Surrogate-model predictions

Substitutional Zr on the Ga sublattice next to a Li_i interstitial in β-Ga2O3 was studied in ML-HSE06, where its binding energy (positive if they attract) (Zr_Ga(+1) + Li_i(+1) → Zr_Ga–Li_i(+2)) equals -0.39 eV.
The As_O-La_Mg complex in MgO (space group Fm-3m) was studied in ML-estimated HSE06, where its complex binding energy, As_O(+2) + La_Mg(+1) → As_O–La_Mg(+3) equals -0.47 eV.
Within ML-predicted r2SCAN meta-GGA, vanadium migration by the interstitial mechanism in Cu2O (space group Pn-3m) (cuprite, charge +2) is found to have a migration barrier of 0.74 eV.
Interstitial Ta diffusion in BeO (space group P63mc) (wurtzite, charge +2) was studied in surrogate HSE06, where its migration enthalpy equals 1.77 eV.
Within ML-predicted hybrid DFT (HSE06), interstitial Li next to interstitial vanadium (V, which isn't a vacancy) in BN (space group F-43m) is found to have a pair binding energy for Li(i)^{•} + vanadium(i)^{•••} → (Li(i)–vanadium(i))^{••••} (energy cost of separating the pair) of -1.46 eV.
Cl on O's site next to P on O's site in monoclinic ZrO2 (space group P21/c) was studied in surrogate HSE06 (remark: shallow levels aren't counted), where its thermodynamic +4/+2 level above the valence band equals 2.35 eV.
Within ML-estimated HSE06, I substituting for O next to a F_i interstitial in romarchite (SnO) is found to have a complex binding energy for total charge 0 of 0.57 eV.
An extra Fe atom between lattice sites and a single Sc atom replacing Hf on neighbouring sites in monoclinic HfO2 was studied in ML-HSE06 (remark: shallow levels aren't counted), where its ε(+2/+1) above the valence band maximum equals 2.14 eV.
Within ML-estimated r2SCAN, mobile interstitial S, q = 0 in HfZrO4 (ordered ferroelectric) is found to have an activation energy for migration of 0.84 eV.
A Cu interstitial beside C on the O site in wurtzite ZnO was studied in ML-HSE06, where its binding energy (positive if they attract) (C_O(+2) + Cu_i(+2) → C_O–Cu_i(+4)) equals -0.75 eV.
Mo on Ti moving with a neighbouring V_Ti, q = -2 in TiO2 (rutile) was studied in estimated r2SCAN, where its migration enthalpy equals 2.51 eV.
A vacancy left by a missing Cd atom directly beside Re substituting for Cd in sphalerite-type CdTe was studied in ML-predicted HSE06 (remark: shallow levels aren't counted), where its transition level above valence band (+1/-1) equals 0.32 eV.
A nearest-neighbor pair of an extra, interstitial Co atom and an O atom occupying a Se site in 2H-WSe2 (space group P63/mmc) was studied in ML-estimated HSE06 (remark: shallow levels aren't counted), where its location of ε(+1/0) above the valence band edge equals 1.31 eV.
The N_Ge-F_i complex in Ge-I was studied in estimated HSE06, where its binding energy (Fermi level at the valence band's top) equals 0.89 eV.
Within ML-predicted HSE06, a nearest-neighbor pair of interstitial H and W replacing an In atom in In0.5Ga0.5As, with In and Ga in alternate (001) planes (the real alloy is mostly random) (remark: shallow levels aren't counted) is found to have a location of ε(+1/0) above the valence band edge of 0.55 eV.
Within surrogate HSE06, As on Se's site next to Mg on Zn's site in zinc-blende ZnSe is found to have a binding energy (positive if they attract) (As_Se(+1) + Mg_Zn(0) → As_Se–Mg_Zn(+1)) of 0.19 eV.